Estimates, from a fitted model

Table. ML-estimated static dielectric constant ε_s.
VGdSe3: 19.2
Zr3IrF16: 6.6
Rb6Sr3Mn5F26: 6.5
Sr2NdNbO6: 30.7
Y4Sc6Cd5S20: 14.4
Ba5Ta2.66Nb1.34O15: 29.3
SrNdAlO4: 17.5
HoMnS3: 18.5
YTl3InB9O18: 9.9
LiGaC: 15.6
LiMg0.8Zn0.2PO4: 7.3
orthorhombic GdCoO3: 18.2
Ba3Ti8Fe4Pb3O26: 98
Sr4Ca3Ti6Zn2O21: 110
SrZr(SiO3)3: 8.0
Tb2MoCoO6: 17.9
Sn2PdBr6: 10.4
AlGeHO5Zn: 7.7
TmTaO4: 16.8
Ca2MoO4: 15.3
SrY2SnO6: 15.7